Surrogate-model predictions

[ML-predicted HSE06] 3C-SiC, F_C-P_Si complex: binding energy when E_F lies at the valence band's top = -1.65 eV
[surrogate HSE06] monoclinic HfO2, interstitial Li next to interstitial O: energy released by the reaction Li_i(+1) + O_i(0) → Li_i–O_i(+1) = 0.25 eV
[surrogate HSE06] β-Si3N4, complex of arsenic in place of one silicon atom and oxygen on the nitrogen site: binding energy for E_F pinned at mid-gap = 1.41 eV
[ML-predicted HSE06] MgO (space group Fm-3m), S on the O sublattice immediately neighbouring a single Cu atom replacing Mg: binding energy (positive if they attract) (Cu_Mg(0) + S_O(0) → Cu_Mg–S_O(0)) = 0.87 eV
[ML-predicted HSE06] ZB GaAs, P on the Ga site next to a V_As vacancy: binding energy (positive if they attract) (P_Ga(+2) + v_As(-1) → P_Ga–v_As(+1)) = 1.36 eV
[ML-predicted HSE06] 2H-WSe2 (space group P63/mmc), first-neighbour pair formed by substitutional K on the W site and the In_W substitutional defect: binding energy with the Fermi level at the valence band's top = 1.19 eV
[ML-estimated HSE06] bixbyite In2O3 (space group Ia-3), nearest-neighbor pair of substitutional Ga on the In sublattice and Ba replacing an In atom: binding energy (attraction positive) for Ba_In(-1) + Ga_In(0) → Ba_In–Ga_In(-1) = 0.31 eV
[ML-predicted HSE06] β-Ga2O3, nearest-neighbor pair of a Li interstitial and interstitial H: binding energy (positive if they attract) (between neutral defects) = 0.03 eV
[surrogate HSE06] zinc-blende BAs, complex of Sb in place of one B atom and the B vacancy: complex binding energy, Sb_B(+1) + v_B(-2) → Sb_B–v_B(-1) = 2.53 eV
[ML-predicted HSE06] HfZrO4 (space group Pc), Ga_Zr-Ti_Zr complex, an ordered alloy: binding energy (positive if they attract) (between neutral defects) = 0.22 eV
[ML-predicted HSE06] silicon, extra, interstitial F atom paired with a H interstitial: energy gain upon F_i(+1) + H_i(-1) → F_i–H_i(0) = 1.57 eV
[ML-estimated HSE06] wurtzite ZnO, Cu_Zn substitutional defect adjacent to Ti occupying one Zn site: binding energy with the Fermi level at the conduction band's bottom = 0.6 eV
[ML-HSE06] wurtzite GaN, Al_Ga-Nb_Ga pair: E_B (neutral) = 0.02 eV
[ML-estimated HSE06] zinc-blende GaP, C atom at an interstitial site paired with a Li interstitial: Fermi-level-dependent binding energy at the conduction band's bottom = 1.54 eV
[ML-HSE06] tetragonal SrTiO3, O_Sr-Sn_Ti pair: neutral-state association energy = 0.11 eV
[ML-HSE06] monoclinic ZrO2, nearest-neighbor pair of a Sr_Zr substitution and tin substituting for zirconium: binding energy (positive if they attract) (Sn_Zr(0) + Sr_Zr(0) → Sn_Zr–Sr_Zr(0)) = 0.52 eV